A fitted model's guesses for possibly hypothetical materials (not simulated directly)

With ML-DFT-r2SCAN, we obtain for Sr3AlGa2 [P4/mmm] a plasma frequency of 4.9 eV.
Calculations on rhombohedral MgAg<sub>2</sub>Co<sub>9</sub> [R-3m, #166] with ML-DFT-r2SCAN yield a plasma frequency of 5.4 eV.
Calculations on tetragonal Ni<sub>4</sub>Rh<sub>3</sub>Pd [I4/mmm, #139] with ML-DFT-r2SCAN yield a plasma frequency of 5.7 eV.
Calculations on orthorhombic Y<sub>2</sub>Ca<sub>7</sub> [Cmcm, #63] with ML-DFT-r2SCAN yield a plasma frequency of 1.8 eV.
Calculations on rhombohedral Sc<sub>2</sub>Pt<sub>6</sub>SnB [R-3m, #166] with ML-DFT-r2SCAN yield a plasma frequency of 3.3 eV.
With ML-DFT-r2SCAN, we obtain for monoclinic Ba<sub>8</sub>CaMg<sub>2</sub> [C2/m, #12] a plasma frequency of 1.3 eV.
With ML-DFT-r2SCAN, we obtain for Ca2Pt4ZnNi3 [P-4m2] a plasma frequency of 3.3 eV.
With ML-DFT-r2SCAN, we obtain for rhombohedral Hf<sub>2</sub>Ir<sub>3</sub>Cu<sub>2</sub> [R3m, #160] a plasma frequency of 3.5 eV.
With ML-DFT-r2SCAN, we obtain for Sc2Pd4Mn3 [C2/m] a plasma frequency of 2.7 eV.
With ML-DFT-r2SCAN, we obtain for InTa6As4S4 [P1] a plasma frequency of 2.0 eV.
Calculations on monoclinic La<sub>3</sub>SiTe<sub>2</sub> [C2/c, #15] with ML-r2SCAN+rVV10, from the Fermi surface yield a mean plasma frequency of 3.1 eV.
Calculations on orthorhombic MgCu<sub>4</sub>Ni<sub>2</sub>Rh<sub>5</sub>W<sub>4</sub> [Pmmm, #47] with ML-DFT-r2SCAN yield a plasma frequency of 3.9 eV.
With ML-DFT-r2SCAN, we obtain for tetragonal Ag<sub>15</sub>InGa<sub>4</sub> [P4/mmm, #123] a plasma frequency of 7.5 eV.
With ML-DFT-r2SCAN, we obtain for CaAu4ZnGa2 [R-3m] a plasma frequency of 6.3 eV.
With ML-DFT-r2SCAN, we obtain for monoclinic Ni<sub>5</sub>Rh<sub>4</sub>Pd [C2/m, #12] a plasma frequency of 5.1 eV.
Calculations on Sr2Pd3Sn5 [P-3m1] with ML-DFT-r2SCAN yield a plasma frequency of 4.1 eV.